These calculated values have been blurred a little, so none is exact

formula & symmetry & case & method & remark & result \\
\hline
α-quartz SiO2 & - & P at a site normally held by Si and the V_O defect on neighbouring sites & approximate HSE06 & P_Si–v_O(-3) is lower with its parts further apart; P_Si–v_O(-3) may not be converged; at or just beyond a band edge in HSE06 & (-1/-3) level measured from the valence band maximum 7.71 eV \\
silicon & - & nearest-neighbor pair of Te at a Si site and S on the Si site & approximate HSE06 & - & transition level above valence band (+1/0) 1.14 eV \\
HfZrO4 & Pc & Ga on Hf's site next to W on Hf's site, an ordered alloy & approximate HSE06 & some electrons of Ga_Hf–W_Hf(-4) may be the host's own; a level of Ga_Hf–W_Hf may be missing & transition level above valence band (-2/-4) 4.85 eV \\
monoclinic HfO2 & - & substitutional calcium on the hafnium sublattice paired with a tin atom occupying a hafnium site & approximate HSE06 & the host may rearrange around Ca_Hf–Sn_Hf(0) & 0/-2 thermodynamic level (from VBM) 1.5 eV \\
4H-SiC & - & C_Si substitution next to substitutional chlorine on the carbon sublattice & approximate HSE06 & C_Si–Cl_C can rearrange into a lower defect & transition level above valence band (+1/0) 3.27 eV \\
w-AlN & - & Hf replacing an Al atom & approximate HSE06 & - & ε(+1/0) − E_V 5.3 eV \\
monoclinic ZrO2 & - & complex of a C atom occupying an O site and Sr in place of one Zr atom & approximate HSE06 & - & location of ε(+2/0) above the valence band edge 3.67 eV \\